Estimated by a model fitted to DFT

trigonal Sb2Te(0001)/rutile ruthenium dioxide (100) interface / estimated r²SCAN+rVV10 / interfacial work of separation 0.78 J/m^2
cubic LiZn(111)/antifluorite sodium oxide (111) interface / estimated r²SCAN+rVV10 (remark: this method failed a lab check: work of separation) / interfacial work of separation 0.91 J/m^2
cubic SrHg(100)/perovskite potassium magnesium hydride (100) interface / estimated r²SCAN+rVV10 (remark: this method failed a lab check: work of separation) / interfacial work of separation 0.5 J/m^2
hexagonal cadmium sulfide (10-10)/cubic MgSe2(100) interface / estimated r²SCAN+rVV10 / interfacial work of separation 0.57 J/m^2
hcp osmium(10-10)/rhombohedral LiRhO2(10-14) interface / estimated r²SCAN+rVV10 (remark: this method failed a lab check: work of separation) / interfacial work of separation 2.7 J/m^2
hexagonal niobium nitride (10-11)/fcc aluminum(110) interface / estimated r²SCAN+rVV10 / interfacial work of separation 3.05 J/m^2
R-3m Bi2GeTe4(0001) on Fm-3m PbSe(100) / estimated r²SCAN+rVV10 / interfacial work of separation 0.3 J/m^2
O-ended PtCoO2(0001) with a nickel(111) overlayer / estimated r²SCAN+rVV10 (remark: this method has passed no lab check, and failed one on pairs that react) / interfacial work of separation 3.73 J/m^2
hexagonal Pt2Si3(0001)/hexagonal Hf5Al3N(0001) interface / estimated r²SCAN+rVV10 / interfacial work of separation 3.33 J/m^2
P42/n Hf3Ge(110) on Fm-3m CaF2(110) / estimated r²SCAN+rVV10 (remark: this method failed a lab check: work of separation) / interfacial work of separation 1.28 J/m^2
Pm-3m ScPt3(111) on P-6m2 GaSe(0001) / estimated r²SCAN+rVV10 (remark: this method failed a lab check: work of separation) / interfacial work of separation 0.96 J/m^2
Sr-ended strontium zirconate (010) with a rhodium(111) overlayer / estimated r²SCAN+rVV10 (remark: this method failed a lab check: a work of adhesion's change between two substrates) / interfacial work of separation 1.22 J/m^2
hexagonal Nb3S4(10-10)/tetragonal AlInAs2(100) [zincblende (110)] interface / estimated r²SCAN+rVV10 (remark: this method failed a lab check: work of separation) / interfacial work of separation 1.07 J/m^2
fluorite-type nickel disilicide (111)/monoclinic PbTi3O7(001) interface / estimated r²SCAN+rVV10 (remark: this method failed a lab check: work of separation) / interfacial work of separation 1.62 J/m^2
Pm-3m MgPd(110) on R-3c Cr2O3(0001) / estimated r²SCAN+rVV10 (remark: this method failed a lab check: work of separation) / interfacial work of separation 2.47 J/m^2
orthorhombic barium bromide (001)/rhombohedral CaGa2As2(10-14) interface / estimated r²SCAN+rVV10 / interfacial work of separation 0.53 J/m^2
Pm-3m Fe4N(110) on Fd-3m La2Zr2O7(110) / estimated r²SCAN+rVV10 (remark: this method failed a lab check: work of separation) / interfacial work of separation 1.32 J/m^2
cubic BaNbO3(100)/tetragonal AlInP2(001) [zincblende (100)] interface / estimated r²SCAN+rVV10 (remark: this method failed a lab check: work of separation) / interfacial work of separation 1.49 J/m^2
tetragonal PdHg(101)/orthorhombic CaAg(001) interface / estimated r²SCAN+rVV10 / interfacial work of separation 1.96 J/m^2
Pnma Cr3C2(001) on Cmcm ZrGe2(001) / estimated r²SCAN+rVV10 / interfacial work of separation 3.29 J/m^2
cubic iridium(111)/tetragonal potassium tetrachloropalladate(II) (001) interface / estimated r²SCAN+rVV10 (remark: this method failed a lab check: work of separation) / interfacial work of separation 0.37 J/m^2
Pm-3m Cu3Au(111) on P42/mnm CrO2(110) / estimated r²SCAN+rVV10 / interfacial work of separation 1.46 J/m^2
cubic SrTl(100)/rutile iridium oxide (101) interface / estimated r²SCAN+rVV10 / interfacial work of separation 2.95 J/m^2
cubic actinium dihydride (110)/orthorhombic platinum digermanide (110) interface / estimated r²SCAN+rVV10 / interfacial work of separation 1.67 J/m^2
orthorhombic YGe3(010)/cubic ScAuSn(100) interface / estimated r²SCAN+rVV10 (remark: this method failed a lab check: work of separation) / interfacial work of separation 1.89 J/m^2
rhombohedral RbHoS2(0001)/tetragonal calcium molybdate (001) interface / estimated r²SCAN+rVV10 / interfacial work of separation 0.24 J/m^2
hexagonal titanium diboride (10-11)/orthorhombic Zr3AlN(001) interface / estimated r²SCAN+rVV10 / interfacial work of separation 3.25 J/m^2
hexagonal nickel antimonide (10-11)/cubic lanthanum monoselenide (100) interface / estimated r²SCAN+rVV10 / interfacial work of separation 1.87 J/m^2
osmium diboride (110) with a ruthenium(0001) overlayer / estimated r²SCAN+rVV10 (remark: this method has passed no lab check, and failed one on pairs that react) / interfacial work of separation 4.7 J/m^2
monoclinic CuAl(11-2)/orthorhombic BaAu2P4(001) interface / estimated r²SCAN+rVV10 (remark: this method failed a lab check: work of separation) / interfacial work of separation 2.01 J/m^2
orthorhombic LaAsTe(001)/rhombohedral Bi2GeTe4(0001) interface / estimated r²SCAN+rVV10 / interfacial work of separation 0.5 J/m^2
dimolybdenum carbide (110) with a Pt3Sn(111) overlayer / estimated r²SCAN+rVV10 (remark: this method has passed no lab check, and failed one on pairs that react) / interfacial work of separation 3.75 J/m^2